Estimates for ideal, clean interfaces

film of Ru(0001) [P63/mmc] on BaNiO3(10-10) [P63/mmc] / ML-r²SCAN+rVV10 (remark: this method failed a lab check: work of separation) / interfacial work of separation: 1.41 J/m^2
rhombohedral MoB2-structured MoB$_2$(01$\bar{1}$2)/CuPd(110) interface / ML-r²SCAN+rVV10 (remark: this method has passed no lab check, and failed one on pairs that react) / interfacial work of separation: 3.49 J/m^2
P4mm BaTiO3(110) on Cmcm AgCuS(110) / ML-r²SCAN+rVV10 / interfacial work of separation: 0.68 J/m^2
Cmcm ZrSi2(010) on P4/mmm K2PtCl4(201) / ML-r²SCAN+rVV10 (remark: this method failed a lab check: work of separation) / interfacial work of separation: 1.66 J/m^2
MgBe$_2$N$_2$(0001) covered by LaB$_6$(111) / ML-r²SCAN+rVV10 (remark: this method failed a lab check: work of separation) / interfacial work of separation: 1.22 J/m^2
ferroelectric orthorhombic ZrO$_2$(100) covered by CsCuO(100) / ML-r²SCAN+rVV10 / interfacial work of separation: 1.07 J/m^2
wolframite-structured InTaO$_4$($\bar{1}$11)/Ag(111) interface / ML-r²SCAN+rVV10 (remark: this method failed a lab check: a work of adhesion's change between two substrates) / interfacial work of separation: 0.77 J/m^2
MgAl$_2$C$_2$(0001) covered by NiSb(0001) / ML-r²SCAN+rVV10 (remark: this method failed a lab check: work of separation) / interfacial work of separation: 2.73 J/m^2
Pm-3m Ni3Si(100) on Fm-3m MgO(100) / ML-r²SCAN+rVV10 (remark: this method failed a lab check: work of separation) / interfacial work of separation: 1.1 J/m^2
W5Si3-structured W$_5$Si$_3$(101)/TiN(001) interface / ML-r²SCAN+rVV10 (remark: this method has passed no lab check, and failed one on pairs that react) / interfacial work of separation: 2.85 J/m^2
MoSe$_2$(0001) covered by Ba$_3$MgNb$_2$O$_9$(01$\bar{1}$1) / ML-r²SCAN+rVV10 / interfacial work of separation: 0.5 J/m^2
In(101) covered by ZrRu(100) / ML-r²SCAN+rVV10 / interfacial work of separation: 3.56 J/m^2
AlB$_2$(10$\bar{1}$1) covered by Ti$_2$O(0001) / ML-r²SCAN+rVV10 / interfacial work of separation: 4.75 J/m^2
YPO$_4$(100) covered by TbPO$_4$(100) / ML-r²SCAN+rVV10 / interfacial work of separation: 1.86 J/m^2
Ti$_2$O$_3$(01$\bar{1}$2) covered by HfGe$_2$(001) / ML-r²SCAN+rVV10 / interfacial work of separation: 1.67 J/m^2
TiO2-terminated cubic perovskite-structured BaTiO$_3$(001)/La(111) interface / ML-r²SCAN+rVV10 (remark: this method failed a lab check: a work of adhesion's change between two substrates) / interfacial work of separation: 2.88 J/m^2
Ba$_2$ZnN$_2$(110) covered by LaRu$_2$(111) / ML-r²SCAN+rVV10 (remark: this method failed a lab check: work of separation) / interfacial work of separation: 1.57 J/m^2
ScS(100) covered by DyH$_2$(111) / ML-r²SCAN+rVV10 / interfacial work of separation: 0.96 J/m^2
rhombohedral MoS$_2$(0001) covered by TaNi$_2$(001) / ML-r²SCAN+rVV10 (remark: this method failed a lab check: work of separation) / interfacial work of separation: 1.6 J/m^2
Ru(10$\bar{1}$0) covered by MnPd(101) / ML-r²SCAN+rVV10 / interfacial work of separation: 3.86 J/m^2
Co$_2$Si(100) covered by Hf$_3$Si$_2$(100) / ML-r²SCAN+rVV10 / interfacial work of separation: 6.02 J/m^2
P63/mmc MnAs(10-10) on P63/mmc Zr(10-11) / ML-r²SCAN+rVV10 / interfacial work of separation: 3.16 J/m^2
Bi$_2$Al$_4$O$_9$(100) covered by HfTe$_3$(001) / ML-r²SCAN+rVV10 (remark: this method failed a lab check: work of separation) / interfacial work of separation: 0.25 J/m^2
TiB(001) covered by PrHg(110) / ML-r²SCAN+rVV10 / interfacial work of separation: 2.53 J/m^2